Formula, Space group, Theory, Result
La2Pt2AsP, P-6m2, ML-DFT-r2SCAN, free-carrier plasma frequency 2.25 eV
tetragonal IrCu4Zn4, I4/mmm, ML-DFT-r2SCAN, free-carrier plasma frequency 6.17 eV
rhombohedral Ca3Pt8Cu, R3m, ML-DFT-r2SCAN, free-carrier plasma frequency 4.29 eV
tetragonal DyCaCu2Co2, P4/mmm, ML-DFT-r2SCAN, free-carrier plasma frequency 2.85 eV
orthorhombic NbRuPt, Cmcm, ML-DFT-r2SCAN, free-carrier plasma frequency 4.53 eV
tetragonal NbMn2Pd9, P4/mmm, ML-DFT-r2SCAN, free-carrier plasma frequency 3.50 eV
YRh2SiN, Cmcm, ML-DFT-r2SCAN, free-carrier plasma frequency 3.50 eV
hexagonal CaY3Pu4Cu4Bi8Te10, P63/mmc, ML-r2SCAN+rVV10, free-carrier plasma frequency 1.71 eV
orthorhombic TbPd3Ir2, Pmc21, ML-DFT-r2SCAN, ħω_p (r²SCAN) 3.06 eV
orthorhombic BeNi5Ru6, Cmmm, ML-DFT-r2SCAN, free-carrier plasma frequency 4.29 eV
tetragonal BaY2Mg4Zn12In2, I4/mmm, ML-DFT-r2SCAN, free-carrier plasma frequency 3.89 eV
cubic Zr2Ir, Fd-3m, ML-DFT-r2SCAN, free-carrier plasma frequency 2.00 eV